Surrogate-model predictions for materials that may not exist (not calculations).

compound & space group & case & theory & ionization potential [eV] \\
\hline
Ca2Ru3O8 & #49 & (110) surface plane & ML-r²SCAN & 4.4 \\